Estimates for ideal, clean interfaces

ML-r²SCAN+rVV10 run on delafossite PtCoO2 (01-12) on tetragonal CdSnP2 (100) (remark: this method failed a lab check: work of separation) finished: work of separation = 1.35 J/m²
ML-r²SCAN+rVV10 run on orthorhombic IrSi (101) on SiC (110) [F-43m] (remark: this method failed a lab check: work of separation) finished: work of separation = 3.42 J/m²
ML-r²SCAN+rVV10 run on CsCl-type ThTe (111) on cubic LaAlO3 (110) (remark: this method failed a lab check: work of separation) finished: work of separation = 1.76 J/m²
ML-r²SCAN+rVV10 run on I41/amd Mo2N(001) on Fd-3m Si(100) (remark: this method failed a lab check: work of separation) finished: work of separation = 2.9 J/m²
ML-r²SCAN+rVV10 run on Im-3m Mo(111) on Fm-3m ThO2(111) (remark: this method failed a lab check: work of separation) finished: work of separation = 1.48 J/m²
ML-r²SCAN+rVV10 run on rhombohedral BaNiF6 (10-10) on cubic LiCl (100) finished: work of separation = 0.29 J/m²
ML-r²SCAN+rVV10 run on rhombohedral Pt3Te4 (0001) on rock-salt ThSe (100) finished: work of separation = 1.17 J/m²
ML-r²SCAN+rVV10 run on hexagonal HfB2 (0001) on hexagonal NbAu2 (10-11) finished: work of separation = 4.64 J/m²
ML-r²SCAN+rVV10 run on WC-type MoP (10-11) on P-AuBr (001) (remark: this method failed a lab check: work of separation) finished: work of separation = 0.95 J/m²
ML-r²SCAN+rVV10 run on Li2O (111)–NiAl (110) interface (remark: this method failed a lab check: a work of adhesion's change between two substrates) finished: work of separation = 0.62 J/m²
ML-r²SCAN+rVV10 run on Pm-3m YbPd(110) on P6/mmm ThIr5(11-21) finished: work of separation = 3.05 J/m²
ML-r²SCAN+rVV10 run on CsCl-type YbIn (111) on cubic YMg (100) finished: work of separation = 2.31 J/m²
ML-r²SCAN+rVV10 run on Fm-3m ZrC(100) on Fm-3m SrSe(100) (remark: this method failed a lab check: work of separation) finished: work of separation = 0.59 J/m²
ML-r²SCAN+rVV10 run on P42/mnm IrO2(100) on Fm-3m Li2S(110) (remark: this method failed a lab check: work of separation) finished: work of separation = 1.66 J/m²
ML-r²SCAN+rVV10 run on tetragonal Ti2N (111) on monoclinic TaAs2 (20-1) finished: work of separation = 3.57 J/m²
ML-r²SCAN+rVV10 run on P-3m1 Co2AlSi2(01-11) on P-6m2 GaSe(0001) (remark: this method failed a lab check: work of separation) finished: work of separation = 0.38 J/m²